Predictions of a model fitted to DFT for materials that may not exist

crystal & symmetry & system & functional & remark & result \\
\hline
CuZn(110) on BaF2(111) & - & - & ML-r2SCAN+rVV10 & this method failed a lab check & ideal work of separation 0.43 J/m2 \\
Mo7Ni8Ga5 & I4/mmm, #139 & - & ML-r²SCAN & - & estimated band gap Eg 0.00 eV \\
Sc2In & Pnma, #62 & In/Sc site exchange, charge: 0 & ML-r²SCAN & - & formation energy of a close antisite pair 1.67 eV \\
Ca2Cu[B(OLi)4]2(OLi)4 & P-1, #2 & - & ML-r²SCAN & - & K0 86 GPa \\
Nb3In on GaN(000-1) & - & - & ML-r2SCAN with HSE06 band edges & this method failed a lab check & barrier height ΦBn 0.76 eV \\
KTlSeS2 & I-4, #82 & - & ML-HSE06 with spin-orbit coupling where it matters, over all directions & - & electron effective mass 0.49 m₀ \\
non-crystalline Bi2O3-Al2O3-HfO2 (23 mol% HfO2 and 12.4 mol% Al2O3, balance Bi2O3) & - & - & ML-r2SCAN+rVV10 & a learned potential made the glass & density ρ 8.09 g/cm^3 \\
Sr16Ge15VO48 & Fm-3m, #225 & - & ML-r²SCAN & - & estimated band gap Eg 0.24 eV \\
non-crystalline Te0.76Sc0.24OxNy (N/(N+O) = 0.5) & - & - & ML-r2SCAN with HSE06's shift & a learned potential made the glass; this method failed a lab check & estimated Tauc optical gap 2.62 eV \\
Cd(0001) on KTaO3(110) (cubic perovskite structure) & - & - & ML-r2SCAN+rVV10 with HSE06 band edges & - & barrier height ΦBn -0.53 eV \\
KTa0.25Nb0.75O3/NaSbO3 heterojunction on a (001) CaSnO3 substrate & - & - & an ML model of a dielectric-dependent hybrid+SOC & this method failed a lab check & valence band offset ΔEv (positive if lower in the second layer) 0.67 eV \\
P-31m Ta2N(10-10) on Fddd SrN6(001) & - & - & ML-r2SCAN+rVV10 with HSE06 band edges & this method failed a lab check & barrier height ΦBn 1.77 eV \\